A fitted model's guesses for possibly hypothetical materials (not calculations)

Na2HfGeO5 [Cmc21, no. 36] (at 300 K) was studied in ML-r²SCAN, where its median group velocity of heat-carrying phonons equals 2.6 km s⁻¹.

Within ML-r2SCAN+U, Sr8Ca4Ni3O18 [R-3c, no. 167] (at 300 K) is found to have a median group velocity of heat-carrying phonons of 3.3 km s⁻¹.

Na2BeGa2O5 [C2/c, no. 15] (at 300 K) was studied in ML-r²SCAN, where its median group velocity of heat-carrying phonons equals 3.2 km s⁻¹.

Within ML-r²SCAN, Sc2PuS5 [Pnma, no. 62] (at 300 K) is found to have a median group velocity of heat-carrying phonons of 2.4 km s⁻¹.